compound, functional, remark, work of separation [J/m²]
hexagonal Nb2AlC(0001) grown on tetragonal RbAgO(110), ML-r2SCAN+rVV10, this method failed a lab check, 2.61
Cmcm Pd3Te2(010) on P42/nmc HfO2(101), ML-r2SCAN+rVV10, this method failed a lab check, 0.76